Approximate values from a learned model for known or invented materials (not first-principles results):

[ML-PBEsol] Hf4Zn2O (space group C2/m): resistivity at 300 K = 58 μΩ cm
[an ML model of the study of a defect (r2SCAN, against HSE06's band edges)] Li8As2Te (space group R-3m, no. 166), P substitutional on Te (P(Te)) (remark: further charges may be stable): defect's formation energy in mid-gap, under the growth that favours it = -0.08 eV
[ML-r²SCAN] amorphous As44Ge10Te46 (remark: a learned potential made the glass): static dielectric constant = 21.1
[ML-r2SCAN+rVV10] Cd(0001)/1L ZrNCl: unrelaxed work of separation = 0.36 J/m²
[ML-r2SCAN with HSE06 band edges] Hf2Ni contact on N-terminated diamond(001) (remark: this method failed a lab check): electron barrier = 3.53 eV
[ML-HSE06 + spin-orbit coupling] In0.0625Al0.0625Ga0.875As0.9375Sb0.0625/In0.1875Ga0.8125As0.6875P0.3125 interface on GaAs(110) (remark: this method failed a lab check): hole barrier from the first layer into the second = 0.22 eV
[ML-r2SCAN+rVV10] P4/mmm TiAlN2(001) [rock salt (100)] on I-42d CuAlTe2(001) (remark: this method failed a lab check): work of separation = 1.10 J/m²
[ML-r2SCAN+rVV10] amorphous In83Mg17 oxide (remark: a learned potential made the glass): density = 6.43 g/cm³
[ML-HSE06] barium monosulfide (space group Fm-3m, no. 225), S vacancy defect (v(S)) (remark: further charges may be stable): transition level above valence band (+1/0) = 2.97 eV
[ML-HSE06] Sn2Cu2NaK (space group P-3m1, no. 164): predicted band gap = 0.00 eV
[ML-r2SCAN+rVV10] PdTe(0001) deposited on MgB7(011) (remark: this method failed a lab check): work of separation = 2.10 J/m²
[ML-r²SCAN] Pd with Cl in solid solution (400 K): free energy of segregation to grain boundaries = -0.91 eV